Estimates, from a fitted model

# ML-estimated highest phonon frequency [cm-1]; ML-estimated Young modulus [GPa]; ML-estimated enthalpy of formation ΔH_f [eV atom⁻¹]
VCrWO7 | 1013 99 -2.27
NaLiSeO4 [P31c] | 945 53 -1.62
Y3BiCl12 | 309 24.9 -2.15
Cs8Cd4CuCl18 | 302 19.4 -1.81
Ru4C3 | 729 321 0.10
Zr3Pt2 | 227 108 -0.93
Rb2PdBr4 | 241 16.0 -1.41
Mn3AgN0.836Ni0.044 [Pm-3m] | 534 187 -0.20
Na2NiS2 | 378 53 -0.96
ScLi3Zn3AsSb3 | 338 81 -0.58
Na4Mg2NiMo6O23 | 967 73 -2.15
BrCTa | 839 78 -0.64
Er2Pb2O7 | 679 190 -2.35
Bi3Se5O14Cl [P2_1] | 825 48.5 -1.06
CrAgGeS4 | 428 68 -0.57
NiIr6 | 214 441 0.01